Properties predicted by machine learning for known or invented materials.

| Compound | Symmetry | System | Functional | Remark | Defect formation energy ΔHD,q (q = 0, EF = EV) [eV] |
|---|---|---|---|---|---|
| CaSc2Si2O8 | P-1 | Sc_Ca defect, at the defect's most favorable μ limit | ML-r2SCAN with HSE06 band edges | further charges may be stable | 1.6 |
| GaAl2Sb3 | Cc | Zn_Ga defect, at the defect's most favorable μ limit | ML-r2SCAN+rVV10 with HSE06 band edges | further charges may be stable | 0.7 |
| DyTa7O19 | P-6c2 | O on Ta's site, in the growth that favours it most | ML-r2SCAN+rVV10 with HSE06 band edges | further charges may be stable | 6.7 |
| tetragonal lithium metaborate | - | Si_B defect, at the defect's most favorable μ limit | ML-r2SCAN with HSE06 band edges | further charges may be stable | 4.0 |
| Sr2SiO4 | I4/mmm | N on O's site, in the growth that favours it most | ML-r2SCAN with HSE06 band edges | further charges may be stable | 1.8 |
| ZrSiO3 | R-3 | Si_Zr defect, at the defect's most favorable μ limit | ML-r2SCAN with HSE06 band edges | further charges may be stable | 1.7 |
| CaLa2ZrO6 | Aem2 | V_La defect, at the defect's most favorable μ limit | ML-r2SCAN with HSE06 band edges | further charges may be stable | 4.8 |
| ordered CdTe0.25S0.75 | Pmm2 | Y_Cd defect, at the defect's most favorable μ limit | ML-r2SCAN+rVV10 with HSE06 band edges | further charges may be stable | 1.3 |
| CuSbS3 | R-3 | In on Cu's site, in the growth that favours it most | ML-r2SCAN+rVV10 with HSE06 band edges | further charges may be stable | 0.9 |
| ordered AgCd0.5Zn1.5InS4 | P1 | Co_Zn defect, at the defect's most favorable μ limit | ML-r2SCAN with HSE06 band edges | further charges may be stable | 0.0 |
| AgAlS2 | Pna21 | interstitial Ag, in the growth that favours it most | ML-r2SCAN with HSE06 band edges | further charges may be stable | 2.7 |
| CdBe2Se3 | Cc | Se_Cd defect, at the defect's most favorable μ limit | ML-r2SCAN with HSE06 band edges | further charges may be stable | 1.8 |
| YInTe2 | R-3m | O on Te's site, in the growth that favours it most | ML-r2SCAN+rVV10 with HSE06 band edges | further charges may be stable | 1.3 |
| GeSe (germanium(II) selenide) | Pnma | S_Se defect, at the defect's most favorable μ limit | ML-r2SCAN+rVV10 with HSE06 band edges | further charges may be stable | 0.1 |
| SrSi4O9 | P-6c2 | Ti_Si defect, at the defect's most favorable μ limit | ML-r2SCAN with HSE06 band edges | further charges may be stable | 0.7 |
| BiCuO2 | P21/m | C_Bi defect, at the defect's most favorable μ limit | ML-r2SCAN+rVV10 with HSE06 band edges | further charges may be stable | 3.5 |
| TlV3O8 | C2/c | O_i defect, at the defect's most favorable μ limit | ML-r2SCAN with HSE06 band edges | further charges may be stable | 2.0 |
| SrZn2(CO3)2F2 | Cmcm | F on O's site, in the growth that favours it most | ML-r2SCAN with HSE06 band edges | further charges may be stable | 2.7 |
| Ga4SbAs3 | P-43m | Mg on Ga's site, in the growth that favours it most | ML-r2SCAN+rVV10 with HSE06 band edges | further charges may be stable | 1.0 |
| MoSeS (molybdenum sulfoselenide) | P-6m2 | N_S defect, at the defect's most favorable μ limit | ML-r2SCAN+rVV10 with HSE06 band edges | further charges may be stable | 1.6 |
| Cd3TeSe2 | Cc | As_Se defect, at the defect's most favorable μ limit | ML-r2SCAN+rVV10 with HSE06 band edges | further charges may be stable | 1.1 |
| Sc2Ge2O7 (scandium digermanate) | C2/c | Co_Sc defect, at the defect's most favorable μ limit | ML-r2SCAN with HSE06 band edges | further charges may be stable | 1.1 |
| MgSiAs2 | I-42d | interstitial Si, in the growth that favours it most | ML-r2SCAN with HSE06 band edges | further charges may be stable | 3.4 |
| Al2TiO5 (dialuminium titanium pentaoxide) | Cmcm | Ga_Al defect, at the defect's most favorable μ limit | ML-r2SCAN with HSE06 band edges | further charges may be stable | 0.3 |